- triclinic As16 Cd16 Hg15 O16 W1 [P1, No. 1]: ML-DFT-HSE06 estimated bandgap 0.00 eV
- rhombohedral Ir9 O4 Y3 [R32, No. 155]: ML-DFT-r2SCAN estimated bandgap 0.00 eV
- tetragonal Al3 Pt7 [P4/mmm, No. 123]: ML-DFT-r2SCAN rigidity modulus 97 GPa
- Ca2TiIrO6 [P21/c]: ML-r²SCAN+U+rVV10 enthalpy of formation -2.71 eV atom⁻¹
- rhombohedral Ba1 In1 O6 Sb1 Zn1 [R3, No. 146]: ML-DFT-HSE06 estimated bandgap 3.39 eV
- hexagonal Cd3 Sc5 [P6$_3$/mcm, No. 193]: ML-DFT-HSE06 estimated bandgap 0.00 eV
- trigonal Cu1 Ni1 Te2 [P-3m1, No. 164]: ML-DFT-r2SCAN rigidity modulus 30.0 GPa
- amorphous Si$_{0.39}$Hf$_{0.3}$Ta$_{0.31}$O$_x$: ML-r²SCAN with HSE06's shift (remark: a learned potential made the glass; this method failed a lab check) estimated band gap energy by the Tauc method 5.15 eV
- amorphous Zr51Si40P9 oxide: ML-r²SCAN+rVV10 (remark: a learned potential made the glass) Young modulus 88 GPa
- amorphous Se90Mg10 oxynitride with 8% N: ML-DFT-HSE06 (remark: a learned potential made the glass) estimated bandgap energy with band tails included 3.88 eV
- Ca3GaN3 [P63/m]: ML-DFT-r2SCAN enthalpy of formation -0.95 eV atom⁻¹
- Ag2PdRuF8 [P-1], (100) surface, from the bulk band edges: ML-DFT-HSE06 IP 7.49 eV